Surrogate-model predictions for materials that may not exist (not first-principles results)

amorphous P–Te–Se (19 at.% P, 74 at.% Te and 7 at.% Se) by ML-r2SCAN+rVV10 (remark: a learned potential made the glass) → Young modulus 19.5 GPa
amorphous SiPCaOx (Si:P:Ca = 62:20:18) by ML-r2SCAN+rVV10 (remark: a learned potential made the glass) → Young modulus 59 GPa
amorphous In41Sn32Ga27 oxide by ML-r2SCAN+rVV10 (remark: a learned potential made the glass) → Young modulus 118 GPa
amorphous Sn59Al19In15Zn7 oxide by ML-r2SCAN+rVV10 (remark: a learned potential made the glass) → Young modulus 130 GPa
amorphous Si-Ba-O-N (cation ratio Si:Ba = 68:32, N/(N+O) = 0.26) by ML-r2SCAN+rVV10 (remark: a learned potential made the glass) → Young modulus 72 GPa
amorphous As–Sb–S (44 at.% As, 33 at.% Sb and 23 at.% S) by ML-r2SCAN+rVV10 (remark: a learned potential made the glass) → Young modulus 27.5 GPa
amorphous Sn39Ge38Zn23 oxide by ML-r2SCAN+rVV10 (remark: a learned potential made the glass) → Young modulus 96 GPa
amorphous Si0.495N0.505:H (7 at.% H, ρ = 2.346 g/cm³) by ML-r2SCAN+rVV10 (remark: a learned potential made the glass) → Young modulus 152 GPa
amorphous As73Te27 by ML-r2SCAN+rVV10 (remark: a learned potential made the glass) → Young modulus 23.5 GPa
amorphous silicon sodium oxide (Na/(Si+Na) = 0.07) by ML-r2SCAN+rVV10 (remark: a learned potential made the glass) → Young modulus 67 GPa
amorphous Hf61Si19Al18Ta2 oxide by ML-r2SCAN+rVV10 (remark: a learned potential made the glass) → Young modulus 130 GPa
amorphous SiBPOx (Si:B:P = 49:47:4) by ML-r2SCAN+rVV10 (remark: a learned potential made the glass) → Young modulus 40.8 GPa
amorphous Au62Ti30Hf8 oxide by ML-r2SCAN+rVV10 (remark: a learned potential made the glass) → Young modulus 72 GPa
amorphous Mg76Si24 oxide by ML-r2SCAN+rVV10 (remark: a learned potential made the glass) → Young modulus 116 GPa
amorphous SnGaPZnOx (Sn:Ga:P:Zn = 59:15:15:11) by ML-r2SCAN+rVV10 (remark: a learned potential made the glass) → Young modulus 107 GPa
amorphous Sn41Si31Ga28 oxide by ML-r2SCAN+rVV10 (remark: a learned potential made the glass) → Young modulus 96 GPa
amorphous InHfOx (In:Hf = 75:25) by ML-r2SCAN+rVV10 (remark: a learned potential made the glass) → Young modulus 115 GPa
amorphous W–As–Se–S (57 at.% W, 16 at.% As, 11 at.% Se and 16 at.% S) by ML-r2SCAN+rVV10 (remark: a learned potential made the glass) → Young modulus 106 GPa
amorphous Si-Zn-O-N (cation ratio Si:Zn = 78:22, N/(N+O) = 0.9) by ML-r2SCAN+rVV10 (remark: a learned potential made the glass) → Young modulus 206 GPa
amorphous Zr–C (66 at.% Zr and 34 at.% C, ρ = 1.810 g/cm³) by ML-r2SCAN+rVV10 (remark: a learned potential made the glass) → Young modulus 104 GPa
amorphous Zr–Bi–Ti (50 at.% Zr, 39 at.% Bi and 11 at.% Ti) by ML-r²SCAN (remark: a learned potential made the glass; the modulus is about 15% above a fully relaxed glass's) → Young modulus 63 GPa
amorphous Hf52Co26Sr22 oxide by ML-r2SCAN+rVV10 (remark: a learned potential made the glass) → Young modulus 104 GPa
amorphous As13Si11Te76 by ML-r2SCAN+rVV10 (remark: a learned potential made the glass) → Young modulus 18.2 GPa
amorphous HfCaZrOx (Hf:Ca:Zr = 55:27:18) by ML-r2SCAN+rVV10 (remark: a learned potential made the glass) → Young modulus 121 GPa
amorphous Ge28Se68S4 by ML-r2SCAN+rVV10 (remark: a learned potential made the glass) → Young modulus 13.5 GPa
amorphous indium tin bismuth oxide (Sn/(In+Sn+Bi) = 0.09, Bi/(In+Sn+Bi) = 0.09) by ML-r2SCAN+rVV10 (remark: a learned potential made the glass) → Young modulus 101 GPa
amorphous B45Hf41Pd9P5 oxide by ML-r2SCAN+rVV10 (remark: a learned potential made the glass) → Young modulus 82 GPa
amorphous Ga–Ge–Se (71 at.% Ga, 5 at.% Ge and 24 at.% Se) by ML-r2SCAN+rVV10 (remark: a learned potential made the glass) → Young modulus 68 GPa
amorphous Ge–Te–S (23 at.% Ge, 19 at.% Te and 58 at.% S) by ML-r2SCAN+rVV10 (remark: a learned potential made the glass) → Young modulus 14.9 GPa
amorphous Si–Sb–Se (8 at.% Si, 42 at.% Sb and 50 at.% Se) by ML-r2SCAN+rVV10 (remark: a learned potential made the glass) → Young modulus 19.4 GPa
amorphous SiZnZrOx (Si:Zn:Zr = 49:30:21) by ML-r2SCAN+rVV10 (remark: a learned potential made the glass) → Young modulus 82 GPa
amorphous Ni47Mo24B15N14 at 3.118 g/cm³ by ML-r2SCAN+rVV10 (remark: a learned potential made the glass) → Young modulus 329 GPa